{"formula": "Ca₂LaZn₂Ir₃Pt₂", "sg": "P6/mmm", "xc": "ML-r2SCAN, from the Fermi surface", "average Drude plasma frequency [eV]": 3.19}
{"formula": "amorphous W65Ca19Hf16 oxide", "xc": "ML-r2SCAN+rVV10", "remark": "a learned potential made the glass", "formation energy [eV per atom]": -2.63}
{"formula": "melt-quenched amorphous silicon aluminum oxide (Al/(Si+Al) = 0.46)", "xc": "ML-HSE06", "remark": "a learned potential made the glass", "predicted bandgap with tail states [eV]": 5.76}
{"formula": "GaS (gallium monosulfide)", "sg": "R3̄m", "case": "N_{S}", "xc": "ML-r2SCAN+rVV10 with HSE06 band edges", "remark": "further charges may be stable", "(0/1−) charge transition level above the VBM [eV]": 0.48}
{"formula": "SrSb₂S₄", "sg": "Pnma", "xc": "ML-r2SCAN and PBEsol+U", "static dielectric constant κ": 44.0}
{"formula": "Al2Se3", "sg": "R-3c", "case": "Se migration by the interstitial mechanism, path: the easiest", "xc": "ML-HSE06 on a learned potential's paths", "activation energy for migration [eV]": 0.31}
{"formula": "melt-quenched amorphous silicon calcium magnesium sodium oxide (Ca/(Si+Ca+Mg+Na) = 0.29, Mg/(Si+Ca+Mg+Na) = 0.13, Na/(Si+Ca+Mg+Na) = 0.11)", "xc": "ML-r2SCAN+rVV10", "remark": "a learned potential made the glass", "formation energy [eV per atom]": -3.08}
{"formula": "LuOF", "sg": "R-3m", "xc": "ML-r²SCAN", "hole effective mass mh* [m_0]": 2.78}
{"formula": "CuInTe2", "sg": "I-42d", "case": "Mg on In's site", "xc": "ML-HSE06", "remark": "further charges may be stable", "(0/1−) charge transition level above the VBM [eV]": 0.04}
{"formula": "Bi₂CdGeO₆", "sg": "P2₁/c", "xc": "ML-PBE0", "formation energy per atom [eV per atom]": -1.28}
{"formula": "ZnSnP₂ (zinc tin diphosphide)", "sg": "I4̄2d", "case": "Al_{Sn}", "xc": "ML-r2SCAN with HSE06 band edges", "remark": "further charges may be stable", "(0/1−) charge transition level above the VBM [eV]": 0.02}
{"formula": "melt-quenched amorphous Se-S-Sb-Si (27 at.% S, 13 at.% Sb and 5 at.% Si, balance Se)", "xc": "ML-r2SCAN+rVV10", "remark": "a learned potential made the glass", "gravimetric density [g/cm3]": 3.88}